Surrogate-model predictions

According to surrogate r2SCAN, Cu migration by the interstitial mechanism in BeO (P63mc) (wurtzite, charge +2) has a kinetic barrier to long-range diffusion of 0.93 eV.

According to ML-predicted r2SCAN, Zr on Zn moving with a neighbouring V_Zn carrying total charge -2 in ZnSe (F-43m) (zinc-blende) has a kinetic barrier to long-range diffusion of 1.66 eV.

According to ML-estimated HSE06, mobile interstitial W with charge +1 in InP (F-43m) (zinc-blende) has an energy barrier for diffusion (excluding formation) of 1.07 eV.

According to surrogate r2SCAN, F interstitial in charge state +1 in Si2N2O (Cmc21) (orthorhombic) has a migration barrier of 1.38 eV.

According to ML-estimated r2SCAN, vacancy-mediated chlorine diffusion in BN (P63/mmc) (hexagonal, on N's site, paired with a vacancy of N, charge +3) has a migration barrier of 5.16 eV.

At the ML-predicted r2SCAN level, interstitial Si diffusion in ZnS (F-43m) (zinc-blende, charge +2) shows a diffusion barrier of 0.89 eV.

At the estimated HSE06 level, the +2 state of interstitially diffusing Zn in AlAs (zinc-blende) shows a migration energy of 0.54 eV.

According to ML-r2SCAN, Mg(i)(0) in α-quartz SiO2 has a migration barrier of 0.61 eV.

According to ML-predicted r2SCAN, vacancy-assisted Mo on Si sites (with V_Si) in NiSi2 (Fm-3m) (fluorite-type) has an energy barrier for diffusion (excluding formation) of 1.92 eV.

At the estimated r2SCAN level, interstitial P atoms in charge state +1 in bixbyite Y2O3 shows a migration barrier of 1.41 eV.

At the estimated r2SCAN level, migration of interstitial Hf in SiC (P63mc) (4H, charge +2) shows a long-range migration barrier of 2.48 eV.

According to surrogate r2SCAN, the interstitial Sb atom carrying total charge -1 in Cu2O (Pn-3m) (cuprite) has a hopping barrier for long-range diffusion of 0.51 eV.

At the estimated r2SCAN level, the Hf_Si–V_Si complex with charge +1 in silicon shows a kinetic barrier to long-range diffusion of 2.27 eV.

According to ML-DFT (r2SCAN), vanadium interstitial migration in tungsten disulfide (P6$_3$/mmc) (bulk 2H, net charge 0) has a migration barrier of 1.4 eV.

At the estimated HSE06 level, Ge_i with charge +2 in GaP (F-43m) (zinc-blende) shows a migration barrier of 1.43 eV.

According to ML-predicted r2SCAN, Cl_O + V_O complex [+3] in La2O3 (hexagonal) has a migration energy of 1.39 eV.